Machine-learning estimates, not calculations

formula; system; method; result
orthorhombic Si2N2O; Fe_Si-Li_Si complex; ML-predicted HSE06; binding energy when E_F lies at the valence band's top 0.83 eV
baddeleyite (ZrO2); Lu on Zr's site next to interstitial O; ML-predicted HSE06; stabilization energy of the pair in Lu_Zr(0) + O_i(+2) → Lu_Zr–O_i(+2) 0.7 eV